# Approximate values from a learned model for known or invented materials

Q: What does ML-r²SCAN with HSE06 band edges give for F_O in Sr7Hf(GaO3)6 [R-3] (in the growth environment that most promotes this defect) (remark: further charges may be stable)?
A: The formation energy with the Fermi level at midgap is 0.02 eV.

Task: estimate the ML-r²SCAN+rVV10 result for (H3O)I·H2O [P21/c].
Answer: shear modulus 6.0 GPa

Q: What does ML-HSE give for amorphous As25Ge5Se59S11 (remark: a learned potential made the glass)?
A: The predicted band gap excluding tail states is 2.31 eV.

Q: What does ML-HSE06 + spin-orbit coupling give for the InAlP (37.5% In)/InAsP (18.75% P) interface grown on GaSb(001) (remark: this method failed a lab check)?
A: The valence band offset (In0.375Al0.625P relative to InAs0.8125P0.1875) is -0.25 eV.

Task: estimate the ML-r²SCAN result for Cs3ScGaCuO5 [R3m] (for T = 300 K).
Answer: isotopically pure lattice thermal conductivity 1.64 W/mK

Task: estimate the ML-r²SCAN result for the SrSi/AlP(110) interface.
Answer: interfacial energy γ 0.01 J m⁻²

Q: What does ML-r²SCAN give for amorphous Co–Zr–B (14 at.% Co, 11 at.% Zr and 75 at.% B) (remark: a learned potential made the glass)?
A: The ΔE_form is -0.21 eV atom⁻¹.

Q: What does ML-HSE give for LiSrTiO3 [R3c]?
A: The enthalpy of formation is -2.76 eV atom⁻¹.

Q: What does ML-r²SCAN give for K4NaH5 [R-3m]?
A: The electron band mass is 0.60 mₑ.

Task: estimate the ML-r²SCAN result for Nb3GaO2 [P63/mmc].
Answer: enthalpy of formation -1.41 eV atom⁻¹

Task: estimate the ML-r²SCAN result for the (1 0 1) facet of KAu2Zn [Pnma].
Answer: work function Φ 2.54 eV

Q: What does ML-r²SCAN give for the a-HfO2–SbW interface (remark: a learned potential made the glass)?
A: The work of adhesion Wad for rigid separation is 0.25 J m⁻².

Q: What does ML-r²SCAN give for Ca2ScTaO6 [P-1]?
A: The enthalpy of formation is -3.50 eV atom⁻¹.

Q: What does ML-r²SCAN give for amorphous SrNbOx (Sr:Nb = 85:15) (remark: a learned potential made the glass)?
A: The zero-frequency dielectric constant is 14.6.

Task: estimate the ML-HSE result for Mg2VWO6 [P21/c].
Answer: high-frequency dielectric constant 5.95

Q: What does ML-r²SCAN give for Mg2Ir2P [P4/mbm]?
A: The predicted E_gap is 0.00 eV.

Q: What does ML-r²SCAN give for ZnFe2O4 [P-1]?
A: The average LTC at 300 K excluding isotope scattering, from r2SCAN Boltzmann transport calculations is 8.1 W/mK.

Task: estimate the ML-r²SCAN result for Fe–Co–B glass (45 at.% Fe, 33 at.% Co and 22 at.% B) (remark: a learned potential made the glass).
Answer: ΔE_form 0.00 eV atom⁻¹

Task: estimate the ML-r²SCAN+rVV10 with HSE06 band edges result for V(110) bonded to BaWO4(001).
Answer: Schottky barrier height for electrons 1.39 eV

Q: What does an ML model of a dielectric-dependent hybrid + spin-orbit coupling give for the Ba0.5Sr0.5TiO3/SrTiO3 interface grown on CaZr0.5Ge0.5O3(001) (remark: this method failed a lab check)?
A: The valence band offset (Ba0.5Sr0.5TiO3 relative to SrTiO3) is 0.07 eV.

Q: What does ML-r²SCAN give for the (0 0 1) facet of HgP2 [P43212]?
A: The valence band maximum below the vacuum level is 4.99 eV.

Q: What does ML-r²SCAN give for K2BaBr3F [Cc]?
A: The predicted E_gap is 5.15 eV.

Q: What does ML-r²SCAN give for NaBi3O4Br2 [Amm2]?
A: The hole mass is 2.01 mₑ.

Task: estimate the ML-r²SCAN with HSE06 band edges result for F_i in K4Sr4Bi3F21 [P3c1] (remark: further charges may be stable).
Answer: (+1/0) defect level above the top of the valence band 0.86 eV

Q: What does ML-r²SCAN+rVV10 give for Ru(0001) bonded to MoO2(−101) (remark: this method failed a lab check)?
A: The work of separation W_sep is 2.25 J m⁻².

Q: What does ML-r²SCAN give for the (1 1 0) facet of YBe13 [Fm-3c]?
A: The surface energy is 2.47 J m⁻².

Q: What does ML-r²SCAN+rVV10 give for amorphous TeTiLaOx (Te:Ti:La = 75:18:7) (remark: a learned potential made the glass)?
A: The E is 51.0 GPa.

Task: estimate the ML-r²SCAN result for Ge as a dilute alloying solute in Mo [Im-3m].
Answer: solution energy referenced to the solute's elemental chemical potential -0.04 eV

Q: What does ML-r²SCAN give for BaPd8As4 [I4/m]?
A: The plasma energy is 3.07 eV.

Q: What does ML-r²SCAN+U give for the (1 0 0) facet of spinel ZnCo2O4?
A: The valence band maximum below the vacuum level is 5.34 eV.

Task: estimate the ML-r²SCAN result for Ti4PdCu3 [Cm].
Answer: plasma energy 2.45 eV

Task: estimate the ML-r²SCAN+U result for the (0 1 1) facet of Hf2WO6 [P-1] (from the bulk band edges).
Answer: valence band maximum below the vacuum level 5.59 eV